{"formula": "BaSnO₃(110) with a PtP₂(110) overlayer", "xc": "ML-r2SCAN+rVV10 with HSE06 band edges", "E_v(PtP₂) - E_v(BaSnO₃) [eV]": 2.21}
{"formula": "hexagonal MoS₂(0001) with a CuGaS₂(101) overlayer", "xc": "ML-r2SCAN+rVV10 with HSE06 band edges", "E_v(CuGaS₂) - E_v(MoS₂) [eV]": 0.06}
{"formula": "Ba₂ZnN₂(101) with a CaTe(100) overlayer, fit 2", "xc": "ML-r2SCAN+rVV10 with HSE06 band edges", "E_v(CaTe) - E_v(Ba₂ZnN₂) [eV]": -0.06}
{"formula": "Nb₂O₅(111) with a NaCl(110) overlayer", "xc": "ML-r2SCAN+rVV10 with HSE06 band edges", "E_v(NaCl) - E_v(Nb₂O₅) [eV]": 0.08}
{"formula": "BaO(100) with a GeS₂(001) overlayer", "xc": "ML-r2SCAN+rVV10 with HSE06 band edges", "E_v(GeS₂) - E_v(BaO) [eV]": -2.23}
{"formula": "Fm-3m NaCl(100) on Fm-3m RbBr(100)", "xc": "ML-r2SCAN+rVV10 with HSE06 band edges", "E_v(NaCl) - E_v(RbBr) [eV]": -0.82}
{"formula": "rhombohedral GeTe(112̄0) with a CrBr₃(0001) overlayer", "xc": "ML-r2SCAN+rVV10 with HSE06 band edges", "E_v(CrBr₃) - E_v(GeTe) [eV]": -2.43}
{"formula": "Th₃N₄(0001) with a ThOS(001) overlayer", "xc": "ML-r2SCAN+rVV10 with HSE06 band edges", "E_v(ThOS) - E_v(Th₃N₄) [eV]": -1.31}
{"formula": "hexagonal GaN(112̄0) with a Rb₃AuO(110) overlayer", "xc": "ML-r2SCAN+rVV10 with HSE06 band edges", "E_v(Rb₃AuO) - E_v(GaN) [eV]": 2.29}
{"formula": "F-43m AlP(110) on R-3m RbHoS2(10-14)", "xc": "ML-r2SCAN+rVV10 with HSE06 band edges", "remark": "4f levels left out", "E_v(AlP) - E_v(RbHoS₂) [eV]": 0.61}
{"formula": "R-3 MnTiO3(01-12) on Cmcm AgCuS(010)", "xc": "ML-r2SCAN+rVV10 with HSE06 band edges", "E_v(MnTiO₃) - E_v(AgCuS) [eV]": -1.01}
{"formula": "La₂Si₂O₇(100) with a CaO(100) overlayer", "xc": "ML-r2SCAN+rVV10 with HSE06 band edges", "E_v(CaO) - E_v(La₂Si₂O₇) [eV]": 1.03}